Rough figures, taken from calculations and perturbed at random

monoclinic hafnium oxide (P21/c), Nb–Ba defect pair (NbHf–BaHf) | approximate HSE06 (remark: the host may rearrange around Ba_Hf(0)) | complex binding energy for neutral pair from neutral constituents (positive if bound): 2.17 eV
alpha-gallium nitride, P–Be defect pair (PN–BeGa) | approximate HSE06 (remark: Be_Ga–P_N(+5) can rearrange into a lower defect; Be_Ga–P_N(+5) has rearranged away from the named sites; Be_Ga–P_N(+5) may not be converged; Be_Ga–P_N can rearrange into a lower defect) | complex binding energy for p-type limit, E_F = E_v (positive if bound): 3.32 eV
quartz (silica) (P3221), As–Al defect pair (AsSi–AlSi) | approximate HSE06 | complex binding energy for Al_Si^× + As_Si^• -> (Al_Si-As_Si)^• (positive if bound): 0.47 eV
alpha-Al2O3 (R-3c), Y on Al's site next to a vacancy of O | approximate HSE06 | complex binding energy for neutral pair from neutral constituents (positive if bound): 0.98 eV